Task: estimate the ML-r2SCAN result for Ga7Cu4Pd5W8 (space group P3m1, trigonal).
Answer: Young's modulus 200 GPa